YRh5/Ge (111) contact
functional: ML-r²SCAN with HSE06 band edges
remark: this method failed a lab check
electron barrier: 0.61 eV

non-crystalline Si26.2Ga4.4Sn3.4O65.9
functional: ML-r²SCAN+rVV10
remark: a learned potential made the glass
Young's modulus: 66 GPa

LuRu2SiC (111) [Cmcm]
functional: ML-r²SCAN
work function: 4.17 eV

cubic InAs (110)/cubic BaZrO3 (110) heterointerface
functional: ML-r²SCAN+rVV10 with HSE06 band edges
valence offset (film less substrate): 3.03 eV

non-crystalline yttrium-carbon-nitrogen (84 at.% Y, 3 at.% C and 13 at.% N, 2.341 g/cm3)
functional: ML-r²SCAN+rVV10
remark: a learned potential made the glass
Young's modulus: 56 GPa

ML WSSe (Se side down)/Rh (100)
functional: ML-r²SCAN+rVV10
unrelaxed work of separation: 1.38 J/m²

TlNi4Ir2 [C2/m]
functional: ML-r²SCAN
bulk modulus: 148 GPa

hexagonal TaB2 (10-11)/hexagonal MoTe2 (0001) junction, coincidence cell 2
functional: ML-r²SCAN+rVV10
remark: this method failed a lab check
work of separation: 0.64 J/m²

potassium nickel trichloride [P63cm], at 300 K
functional: ML-r²SCAN+U+rVV10
isotopically pure lattice thermal conductivity: 0.94 W/(m K)

hafnium monosilicide [Pnma]
functional: ML-r²SCAN
phonon-limited resistivity at 300 K: 18.7 μΩ cm

Sc4NbN5 [C2/m]
functional: ML-r²SCAN+rVV10
shear modulus: 185 GPa

IrRhZnSn (110) [F-43m]
functional: ML-r²SCAN
work function: 4.87 eV

GaNbO4 [P2/c], interstitial Nb
functional: ML-r²SCAN with HSE06 band edges
remark: further charges may be stable
transition level above valence band (+1/0): 3.81 eV

C15H12BrFAs2O4 [P1]
functional: ML-r²SCAN+rVV10
electron effective mass: 5.8 electron masses

non-crystalline germanium-arsenic-tellurium-selenium (20 at.% Ge, 14 at.% As, 53 at.% Te and 13 at.% Se)
functional: ML-r²SCAN with HSE06's shift
remark: a learned potential made the glass; this method failed a lab check
estimated Tauc gap: 0.75 eV

SrMg5Ta2O2N6 [Pc]
functional: ML-r²SCAN
remark: without LO-TO splitting
highest zone-center phonon: 828 cm⁻¹

LaLuS3 [P-1]
functional: ML-r²SCAN+rVV10
shear modulus: 32.9 GPa

Tb2Gd2MgO7 [Pm]
functional: ML-r²SCAN
electron effective mass: 2.9 electron masses

hexagonal LaGa2 (0001)/trigonal SrSb2O6 (10-11)
functional: ML-r²SCAN+rVV10 with HSE06 band edges
remark: this method failed a lab check
electron barrier: 0.15 eV

ZnSnTeO6 [P-31c]
functional: ML-r²SCAN
electron effective mass: 0.253 electron masses

tetragonal ZnCN2 (110)/hexagonal ZnO (11-20) heterointerface
functional: ML-r²SCAN+rVV10 with HSE06 band edges
valence offset (film less substrate): 0.07 eV

Ti5Si5Ni4Pd6 [P4/mmm]
functional: ML-r²SCAN
formation energy: -0.70 eV per atom

AlF3 (01−12) (rhombohedral trifluoride structure) covered by Pt3Sn (111)
functional: ML-r²SCAN+rVV10 with HSE06 band edges
electron barrier: 2.16 eV

Ag2CuAsS4 [I-4]
functional: ML-r²SCAN+rVV10
hole mass: 0.92 m_e